Estimated by a model fitted to DFT

We ran ML-estimated HSE06 on a nearest-neighbor pair of a Cu atom at an interstitial site and Nb at a Hf site in monoclinic HfO2 and found that its neutral binding energy is 1.23 eV.

We ran ML-HSE06 on Sc at a site normally held by B immediately neighbouring the Cu_i defect in h-BN and found that its defect-pair binding energy for Sc_B(0) + Cu_i(+1) → Sc_B–Cu_i(+1) is 1.02 eV.

When As on N's site next to Be on Al's site in w-AlN is calculated with ML-estimated HSE06, the energy released by the reaction As_N(+1) + Be_Al(-1) → As_N–Be_Al(0) is 1.66 eV.

When C on the Ga site paired with Zr at a Ga site in β-Ga2O3 in C2/m is calculated with estimated HSE06, the binding energy (attraction positive) for C_Ga(+2) + Zr_Ga(+1) → C_Ga–Zr_Ga(+3) is -0.27 eV.

We ran surrogate HSE06 on a nearest-neighbor pair of substitutional Sn on the Si sublattice and Cl in place of one C atom in 4H-SiC and found that its binding energy at E_F = the conduction band's bottom is 0.38 eV.

When the first-neighbour pair formed by an extra Ni atom between lattice sites and the Na interstitial in zinc-blende InP is calculated with ML-HSE06, the charge-conserving binding energy for Na_i(+1) + Ni_i(+1) → Na_i–Ni_i(+2) is -0.22 eV.

We ran ML-estimated HSE06 on Sn replacing a Ga atom paired with a N_i interstitial in wurtzite GaN and found that its stabilization energy of the pair in Sn_Ga(+1) + N_i(0) → Sn_Ga–N_i(+1) is -0.13 eV.

We ran ML-estimated HSE06 on C on Hf's site next to Li on Hf's site in HfZrO4 in Pc (an ordered alloy) and found that its binding energy (positive if they attract) (Fermi level at the host's own trapped hole's level) is 1.05 eV.

When Ge on W's site next to Sn on W's site in bulk 2H-WSe2 is calculated with ML-HSE06, the binding energy (positive if they attract) (Ge_W(-1) + Sn_W(-1) → Ge_W–Sn_W(-2)) is -0.14 eV.

We ran ML-predicted HSE06 on a complex of an extra Fe atom between lattice sites and a single Hf atom replacing Zr at nearest-neighbour separation in monoclinic ZrO2 and found that its binding energy (attraction positive) for Hf_Zr(0) + Fe_i(+3) → Hf_Zr–Fe_i(+3) is 0.02 eV.

When a defect pair of silver at a substitutional site and an interstitial vanadium atom in Si (silicon) is calculated with ML-hybrid DFT (HSE06), the binding energy (positive if they attract) (Fermi level at the valence band's top) is 0.9 eV.

We ran estimated HSE06 on one Au atom in place of a host C atom with the Sn_C substitutional defect as its nearest neighbour in diamond and found that its binding energy (positive if they attract) (Au_C(0) + Sn_C(0) → Au_C–Sn_C(0)) is 2.8 eV.